* Sc3SnO (Pnma): ML-r2SCAN+rVV10 predicted energy band gap 0.00 eV
* YSc$_2$Ru (Cmcm): ML-r²SCAN predicted energy band gap 0.00 eV
* Ni$_2$PtSn$_4$ (C2/m): ML-r²SCAN predicted energy band gap 0.00 eV
* S$_2$Co$_3$O$_5$ (P3m1): ML-r2SCAN+U predicted energy band gap 0.81 eV